Approximate values from a learned model for materials that may not exist.

Task: estimate the ML-r2SCAN result for Ba4SrCa7Y4 (I4/m).
Answer: ρ_calc 2.91 g/cc

Q: What does ML-r2SCAN shifted to the HSE06 gap give for ScAg3Te3 (R-3)?
A: The ideal PCE at 0.5 μm absorber thickness (direct transitions only) is 27.5 %.